# Surrogate-model predictions for real and hypothetical materials (not calculations)

TiIr3 on ZnO(000-1); ML-r²SCAN with HSE06 band edges (remark: this method failed a lab check); ΦBn: 0.3 eV
TaMoN contact on InGaP₂(001); ML-r²SCAN with HSE06 band edges (remark: this method failed a lab check); ΦBn: 0.8 eV